A fitted model's guesses for real and hypothetical materials.

- Si (P43212), (001) surface, from the bulk band edges: ML-HSE ionization energy 5.26 eV
- LiNb(BO3)2 (R-3), (10-11) surface, from the bulk band edges: ML-r²SCAN ionization energy 8.24 eV
- CaMnSn (P4/nmm), (101) surface, from the bulk band edges: ML-r²SCAN ionization energy 3.15 eV
- Ba2PbPuO6 (Fm-3m), (210) surface, from the bulk band edges: ML-r²SCAN ionization energy 3.73 eV
- La2MoO6(100) (C2/c, #15), from the bulk band edges: ML-HSE ionization energy 6.34 eV
- ordered Mg0.5Cd0.5Te(110) (I-42d, #122), from the bulk band edges: ML-HSE ionization energy 6.10 eV
- Bi2O3 (P21/c), (010) surface, from the bulk band edges: ML-HSE ionization energy 5.55 eV
- NiNb2O6(211) (P4_2/mnm, #136), from the bulk band edges: ML-r²SCAN+U ionization energy 7.60 eV
- FeBr2·2H2O(110) (C2/m, #12), from the bulk band edges: ML-r²SCAN+U+rVV10 ionization energy 6.03 eV
- BaBi2S4(011) (Cccm, #66), from the bulk band edges: ML-r²SCAN ionization energy 5.68 eV
- Sc2Se2S(110) (C2/m, #12), from the bulk band edges: ML-HSE ionization energy 6.08 eV
- YAsO4(111) (C2/m, #12), from the bulk band edges: ML-HSE ionization energy 8.30 eV